crystal  space group  functional  predicted E<sub>g</sub> [eV]
Sc4Ni3  I-43d  ML-HSE06  0.0
KCuHgS<sub>2</sub>  #13  ML-HSE06  2.5
Cs<sub>2</sub>CdGeS<sub>4</sub>  #121  ML-HSE06  3.6
Rb<sub>2</sub>Mg<sub>2</sub>BiSb  #99  ML-HSE06  1.3
KNbF<sub>6</sub>  #148  ML-DD-RSH-CAM with spin-orbit coupling  11.1
Al<sub>3</sub>In<sub>3</sub>Ga<sub>2</sub>B<sub>2</sub>N<sub>10</sub>  #5  ML-HSE06  3.0
Ni<sub>2</sub>Sc<sub>2</sub>O<sub>5</sub>  #64  ML-HSE06  3.9
RuAlSi  #2  ML-HSE06  0.3
K<sub>7</sub>LiSr<sub>8</sub>O<sub>12</sub>  #1  ML-HSE06  3.9
PdGa<sub>2</sub>Se<sub>4</sub>  #12  an ML model of an optimally tuned hybrid with spin-orbit coupling  1.4
Al<sub>2</sub>TiO<sub>5</sub>  #15  ML-HSE06  4.2
Ba2MoO5  Pna21  ML-HSE06  3.9